Values estimated by a neural network for possibly hypothetical materials (not first-principles results).

1. BiNbO4 (bismuth niobate) [I41/a, #88]: ML-r2SCAN meta-GGA average LTC at room temperature excluding isotope scattering, from r2SCAN Boltzmann transport calculations 1.68 W/m·K
2. ordered Sr0.8Ca1.2Sn [Ia-3, #206], temperature: 300: ML-r2SCAN meta-GGA average LTC at room temperature excluding isotope scattering, from r2SCAN Boltzmann transport calculations 1.29 W/m·K
3. NaTbP2S6 [P-1, #2], at T = 300 K: ML-r2SCAN meta-GGA κ_lat without phonon-isotope scattering 0.82 W/m·K
4. Li2BeGeS4 [I-4, #82], at T = 300 K: ML-r2SCAN meta-GGA κ_lat without phonon-isotope scattering 13.6 W/m·K